Estimates for ideal, clean interfaces

{"compound": "film of cubic HfB12(100) on hexagonal Ti2AlC(0001)", "method": "surrogate r²SCAN+rVV10", "interface separation energy [J m-2]": 5.26}
{"compound": "film of monoclinic LuNbO4(110) on trigonal Nd2O2Se(01-11)", "method": "surrogate r²SCAN+rVV10", "interface separation energy [J m-2]": 1.11}
{"compound": "film of orthorhombic W2C(101) on trigonal SrMg2N2(0001)", "method": "surrogate r²SCAN+rVV10", "remark": "this method failed a lab check: work of separation", "interface separation energy [J m-2]": 2.8}
{"compound": "film of orthorhombic SrNbO3(100) on perovskite Ti3AlC(110)", "method": "surrogate r²SCAN+rVV10", "interface separation energy [J m-2]": 2.88}
{"compound": "P-43n Ag3PO4(100) on C2/c Li3TaO4(001)", "method": "surrogate r²SCAN+rVV10", "interface separation energy [J m-2]": 1.18}
{"compound": "BaWO4(101)–Co(0001) interface", "method": "surrogate r²SCAN+rVV10", "remark": "this method failed a lab check: a work of adhesion's change between two substrates", "work of interfacial separation per unit area [J m-2]": 0.55}
{"compound": "film of fcc Ag(111) on α-MoGe2(100)", "method": "surrogate r²SCAN+rVV10", "interface separation energy [J m-2]": 2.05}
{"compound": "film of cubic LaPb3(100) on WC-type ZrTe(10-10)", "method": "surrogate r²SCAN+rVV10", "interface separation energy [J m-2]": 0.98}
{"compound": "film of rhombohedral B(01-12) on rhombohedral BaSiF6(10-10)", "method": "surrogate r²SCAN+rVV10", "interface separation energy [J m-2]": 0.66}
{"compound": "film of orthorhombic TiSi(110) on M-LiTa3O8(110)", "method": "surrogate r²SCAN+rVV10", "remark": "this method failed a lab check: work of separation", "interface separation energy [J m-2]": 1.64}
{"compound": "B-terminated Ta2B(001)–Ir(001) interface", "method": "surrogate r²SCAN+rVV10", "remark": "this method has passed no lab check, and failed one on pairs that react", "work of interfacial separation per unit area [J m-2]": 5.96}
{"compound": "R3c BiFeO3(11-20) on P21/c XeF4(10-2)", "method": "surrogate r²SCAN+rVV10", "interface separation energy [J m-2]": 1.14}
{"compound": "film of tetragonal Ba2HfS4(110) on trigonal La2O3(0001)", "method": "surrogate r²SCAN+rVV10", "interface separation energy [J m-2]": 0.95}
{"compound": "film of tetragonal CuInS2(110) on tetragonal Sr2TiO4(001)", "method": "surrogate r²SCAN+rVV10", "interface separation energy [J m-2]": 0.82}
{"compound": "P6/mmm SrAg5(0001) on Cmc21 Sr2Nb2O7(010)", "method": "surrogate r²SCAN+rVV10", "remark": "this method failed a lab check: work of separation", "interface separation energy [J m-2]": 0.83}
{"compound": "film of tetragonal Mo3B2(110) on cubic GaP(110)", "method": "surrogate r²SCAN+rVV10", "remark": "this method failed a lab check: work of separation", "interface separation energy [J m-2]": 3.09}
{"compound": "R-3c LaCuO3(11-20) on Fm-3m Rh(100)", "method": "surrogate r²SCAN+rVV10", "interface separation energy [J m-2]": 2.85}
{"compound": "LiTaO3(11−20)–Cu3Au(111) interface", "method": "surrogate r²SCAN+rVV10", "remark": "this method failed a lab check: a work of adhesion's change between two substrates", "work of interfacial separation per unit area [J m-2]": 0.93}
{"compound": "film of L12 Ni3Si(100) on c-BN(110)", "method": "surrogate r²SCAN+rVV10", "remark": "this method failed a lab check: work of separation", "interface separation energy [J m-2]": 2.62}
{"compound": "film of tetragonal WSi2(101) on trigonal Sc2C(01-11)", "method": "surrogate r²SCAN+rVV10", "interface separation energy [J m-2]": 2.68}
{"compound": "film of fcc Au(100) on hexagonal Co(0001)", "method": "surrogate r²SCAN+rVV10", "interface separation energy [J m-2]": 3.31}
{"compound": "Pmc21 ScAlN2(100) [wurtzite (11-20)] on Pnma GeSe(100)", "method": "surrogate r²SCAN+rVV10", "interface separation energy [J m-2]": 1.27}
{"compound": "MoC(10−11)–Y(0001) interface", "method": "surrogate r²SCAN+rVV10", "remark": "this method has passed no lab check, and failed one on pairs that react", "work of interfacial separation per unit area [J m-2]": 3.37}
{"compound": "Y(0001) on SiO2(101) (α-cristobalite structure)", "method": "surrogate r²SCAN+rVV10", "remark": "this method failed a lab check: a work of adhesion's change between two substrates", "work of interfacial separation per unit area [J m-2]": 0.92}
{"compound": "film of cubic TiRu(110) on orthorhombic Ti3B4(001)", "method": "surrogate r²SCAN+rVV10", "interface separation energy [J m-2]": 3.72}
{"compound": "film of hexagonal Ti(0001) on orthorhombic Cu3Sn(100)", "method": "surrogate r²SCAN+rVV10", "interface separation energy [J m-2]": 3.59}
{"compound": "Pm-3m YbIn(111) on P42/mnm RuO2(110)", "method": "surrogate r²SCAN+rVV10", "interface separation energy [J m-2]": 3.09}
{"compound": "C2/m Pt3Si(110) on I41/amd ScPO4(110)", "method": "surrogate r²SCAN+rVV10", "remark": "this method failed a lab check: work of separation", "interface separation energy [J m-2]": 0.84}
{"compound": "Fm-3m Pd(110) on R-3m Pt2Te3(0001)", "method": "surrogate r²SCAN+rVV10", "interface separation energy [J m-2]": 2.02}
{"compound": "I4/mmm OsAl2(101) on Pbcn Rh2S3(010)", "method": "surrogate r²SCAN+rVV10", "interface separation energy [J m-2]": 2.68}
{"compound": "film of C15 MgCu2(111) on tetragonal HgI2(001)", "method": "surrogate r²SCAN+rVV10", "remark": "this method failed a lab check: work of separation", "interface separation energy [J m-2]": 1.32}
{"compound": "Pnma MgB4(001) on Pna21 BiInO3(100)", "method": "surrogate r²SCAN+rVV10", "interface separation energy [J m-2]": 3.08}